Estimates, from a fitted model

Columns: ML-estimated zero-frequency dielectric constant; ML-estimated heat conductivity [W/(cm K)]; ML-estimated elastic modulus [gigapascals]; ML-estimated bulk modulus [GPa]
CdClI: 9, 0.0087, 24.7, 20.1
BaAsIO2: 11, 0.0124, 43.6, 34.2
Al₂ClMgNb₃O₁₁: 13, 0.0183, 154, 123
Ba2Nb0.85Ta0.15InLa0.036O6.05: 30, 0.0314, 206, 148
magnesium arsenate (Mg₃(AsO₄)₂): 6.7, 0.0483, 120, 82
GeO₆PrV: 16, 0.0317, 140, 124
Co₄O₉Sm₂: 13, 0.051, 201, 178
EuInO₅P: 11, 0.0296, 129, 108
Ba₂MnO₁₀Si₃: 9, 0.0228, 110, 88
La0.06Y0.94Ce0.016NbBa2O6.032: 44, 0.0280, 200, 143
As₂Mg₂Sr: 13, 0.058, 89, 48.6
Al₁₂Ir₃NiO₂₅: 11, 0.072, 293, 229
Al₀.₉In₀.₁N: 10, 0.189, 286, 193
lanthanum cerate (La₂Ce₂O₇): 25, 0.056, 177, 150
CdH₁₂O₁₂P₂: 6.0, 0.0108, 37.4, 29.6
AgP₁.₉₉Sb₀.₀₁O₅: 6.9, 0.0149, 49.7, 46.3